Learned estimates of DFT results for possibly hypothetical materials (not first-principles results)

With ML-r2SCAN+rVV10, we obtain for Na2LaScTe4 (sodium lanthanum scandium telluride) (P2/m) a crystal binding energy relative to isolated atoms of 4.10 eV atom⁻¹.

Calculations on CaAg11Ge (calcium silver germanide) (C2/m) with ML-r2SCAN yield an interband part of Im ε(ω) at a photon energy of 1.5 eV of 20.6.

Calculations on triclinic Ca2V2O7 (101) with a cubic CaO (100) overlayer with ML-r2SCAN+rVV10 yield a minimum distance across the interface d_min of 2.15 Å.

Calculations on intermetallic W2AlTc (Fm-3m) with ML-PBEsol yield a N(EF) of 0.69 per eV per atom.

With ML-r2SCAN+rVV10, we obtain for C26H26Ni2Cl8O8 (P-1) a pressure derivative of the band gap of -39 meV/GPa.

With ML-r2SCAN, we obtain for a neutral F vacancy in GeF2 (P42/mnm) (F-rich) a ΔM_net of 1.01 μ_B.

Calculations on SrAc2TeO7 (P2_1/c) with ML-r2SCAN yield an elastic constant C11 of 169 GPa.

Calculations on CuPtSO6 (P-31c) with ML-HSE06 yield an electronic polarizability αe of 13.3 Å³ per formula unit.

Calculations on orthorhombic SrZnO2 (001) with a cubic antiperovskite Sr3BiN (110) overlayer with ML-r2SCAN+rVV10 yield a potential step due to the interface dipole of -0.86 eV.

With ML-r2SCAN, we obtain for Si6Ni2Ge3Pt10Au12 (Amm2) an interband part of Im ε(ω) at a photon energy of 0.75 eV of 45.6.

With ML-r2SCAN+rVV10 shifted to the HSE06 gap, we obtain for Fr2PtCl6 (Fm-3m) an index of refraction n for 589 nm light of 1.95.

With ML-r2SCAN, we obtain for Ra3ZnNb2O9 (radium zinc niobium oxide) (P-3m1) an elastic constant C13 of 80 GPa.

Calculations on intermetallic Ba3YBi5 (P6_3/mcm) with ML-r2SCAN+rVV10 yield an elastic constant C11 of 61 GPa.

With ML-r2SCAN+U and HSE06, we obtain for Ta3VGe8Mo2O7 (Imm2) a highest polar LO phonon frequency of 691 1/cm.

With ML-r2SCAN, we obtain for Zr3Fe5B2 (zirconium iron boride) (P4/mbm) a product of resistivity and electron mean free path along the least favourable axis of 32.4 ×10⁻¹⁶ Ω m².

Calculations on SrSnTeO6 (P312) with ML-r2SCAN yield an elastic constant C33 of 104 GPa.

With ML-r2SCAN, we obtain for Y3Mg2Ti3 (Immm) a K of 52 GPa.

With ML-r2SCAN, we obtain for intermetallic Nd2In3Zn9 (Cmcm) a K of 74 GPa.

Calculations on intermetallic Sr6Ga2In (Immm) with ML-r2SCAN yield a minimum plasma frequency of 1.32 eV.

With ML-r2SCAN, we obtain for intermetallic VPt2Al3 (C2/m) a 450 nm reflectance of 46.7 %.

Calculations on CaCu4Sn2Ge4 (calcium copper tin germanide) (I-42m) with ML-r2SCAN yield a 633 nm reflectance of 66.4 %.

With ML-r2SCAN, we obtain for Rb3Na2HSe6O21 (P2_1/c) a bulk-to-shear modulus ratio of 1.86.

Calculations on Y2GaRuO7 (yttrium gallium ruthenium oxide) (Imma) (300 K) with ML-r2SCAN+U yield a specific-heat-weighted anharmonic phonon linewidth in percent of frequency of 4.55.

Calculations on Bi2SbSe5 (P-3m1) with ML-r2SCAN+rVV10 yield a product of resistivity and electron mean free path along the least favourable axis of 125 ×10⁻¹⁶ Ω m².